# Properties predicted by machine learning for real and hypothetical materials

Formula	Space group	Functional	Remark	Result
film of cubic ScNiBi(110) on monoclinic Ba3As14(010)	-	ML-r2SCAN+rVV10 with HSE06 band edges	-	ΔEv (ScNiBi relative to Ba3As14) 1.17 eV
hexagonal PbI2(0001) [4H polytype] deposited on rhombohedral Bi2Te3(0001)	-	ML-r2SCAN+rVV10	this method failed a lab check	interfacial work of separation 0.21 J/m^2
Na2Fe2Cu5O8	P-1	ML-r2SCAN+U and HSE06	-	ε(0) 12.2
W(110) on LiYF4(112) (scheelite structure)	-	ML-r2SCAN+rVV10	this method failed a lab check	interfacial work of separation 0.69 J/m^2